Formula, Functional, Interfacial energy per unit area (γ_int) [J/m2]
HfAl3 on InAlP2(001), ML-r2SCAN, 0.71
"Si(100) with a Hf2Ga3 overlayer, with interfacial B", ML-r2SCAN, 0.91
4H-SiC(0001) with a V3Ir overlayer, ML-r2SCAN, 2.07
AlN(10-10) with a ZrGe overlayer, ML-r2SCAN, 2.08